SiGe(110) with a Hf₃Rh₅ overlayer by ML-DFT-r2SCAN => interface energy 0.33 J/m^2
BP(001) with a ZrC overlayer by ML-DFT-r2SCAN => interface energy 1.09 J/m^2